Estimates, from a fitted model

Columns: ML-estimated optical refractive index; ML-estimated thermal conductivity [W/m·K]; ML-estimated heat of formation [eV/at.]; ML-estimated bulk modulus K [GPa]; ML-estimated characteristic Debye temperature [kelvins]
NaH4AuCl4O2 | 1.75 1.1 -0.95 14.9 190
As1.99P0.01O3 | 1.88 2.1 -1.36 17.1 240
Ag2As2H2O7 | 1.79 1.3 -1.08 48.8 250
K6BePd3Cl20 | 1.93 1.1 -1.40 15.2 180
Mg0.38Mn0.62WO4 | 2.14 2.7 -2.38 136 400
NaClO7K6 | 1.52 1.1 -1.44 31.7 300
SrYFeO4 | 2.16 4.0 -2.97 144 470
K0.67Cs0.33Cl | 1.52 1.8 -2.28 17.2 190
Lu4Si2S3O7 (I41/amd, No. 141) | 2.15 3.0 -3.15 129 380
Mg3PdO2(GaO3)2 | 2.03 4.4 -2.28 159 570
LaP4HO12 | 1.60 2.6 -2.62 56 410
NaTa0.87Nb0.13O3 | 2.15 2.5 -2.84 152 490
Sr2MgCdF8 | 1.44 1.7 -3.66 70 350
V2H3NOF2 | 1.76 2.9 -1.67 54 460
K2Zn2(SeO4)3 | 1.64 1.7 -1.32 34.8 300
MgSiSb2 | 3.45 10 -0.15 51 250